Values estimated by a neural network for known or invented materials:

Task: estimate the ML model of a learned potential result for a-As$_{18}$Sb$_{20}$Se$_{62}$.
Answer: specific mass 4.75 g cm⁻³

Q: What does an ML model of a learned potential give for amorphous Ta37As27Sr24Al12 oxide?
A: The specific mass is 5.34 g cm⁻³.

Q: What does an ML model of a learned potential give for a-(TiO$_2$)$_{0.62}$(SrO)$_{0.31}$(SiO$_2$)$_{0.07}$?
A: The specific mass is 4.25 g cm⁻³.

Q: What does an ML model of a learned potential give for a-Ga$_{18}$Ge$_{12}$Se$_{36}$S$_{34}$?
A: The specific mass is 3.61 g cm⁻³.